Task: estimate the ML-r²SCAN shifted to the HSE06 gap result for Mg5SnS6 (C2/m).
Answer: α at 589 nm (direct transitions only) 0 per μm

Task: estimate the ML-r2SCAN result for Nb5Cu4Pd (P4/mmm).
Answer: bulk resistivity × electron mean free path 8 ×10⁻¹⁶ Ω m²